Estimates for ideal, clean interfaces

| Compound | Theory | Remark | Work of separation [J/m²] |
|---|---|---|---|
| I41md TaP(101) on Pm-3m MgAu(111) | ML-estimated r²SCAN+rVV10 | - | 2.21 |
| PtSi(101) grown on CuRhO2(10-14) | ML-estimated r²SCAN+rVV10 | this method failed a lab check: work of separation | 2.6 |
| C2/m Hf2Te(001) on I4/mcm Ir3Si(001) | ML-estimated r²SCAN+rVV10 | - | 2.92 |
| ZrW2(110) grown on ZrMo2(110) | ML-estimated r²SCAN+rVV10 | - | 6.77 |
| CuAu(101)–rock salt-structured VC(110) interface | ML-estimated r²SCAN+rVV10 | this method has passed no lab check, and failed one on pairs that react | 3.14 |
| NiAl(110)–ilmenite-structured MgTiO3(10−14) interface | ML-estimated r²SCAN+rVV10 | this method failed a lab check: a work of adhesion's change between two substrates | 1.19 |
| Ni3P(101) grown on CuAl2(110) | ML-estimated r²SCAN+rVV10 | - | 3.42 |
| ZnCl2(110) grown on BaAgSb(10-12) | ML-estimated r²SCAN+rVV10 | - | 0.88 |
| WSe2(0001) grown on Sr4As2O(001) | ML-estimated r²SCAN+rVV10 | - | 0.47 |
| Zr3GeO8(101) grown on ferroelectric orthorhombic HfO2(210) | ML-estimated r²SCAN+rVV10 | - | 3.39 |
| In(101) on Ta-ended TaN(0001) (ε-TaN structure) | ML-estimated r²SCAN+rVV10 | this method has passed no lab check, and failed one on pairs that react | 3.48 |
| Pm-3m ThTe(110) on Fd-3m NdPt2(110) | ML-estimated r²SCAN+rVV10 | - | 2.93 |
| Gd2BiO2(001) grown on ZrGeTe4(010) | ML-estimated r²SCAN+rVV10 | this method failed a lab check: work of separation | 2.02 |
| Fe3Si(111) grown on MgPd(111) | ML-estimated r²SCAN+rVV10 | - | 2.99 |
| Os(0001) grown on Gd2BiO2(001) | ML-estimated r²SCAN+rVV10 | - | 3.45 |
| Li(110)–orthorhombic perovskite-structured CaSnO3(001) interface | ML-estimated r²SCAN+rVV10 | this method failed a lab check: a work of adhesion's change between two substrates | 3.05 |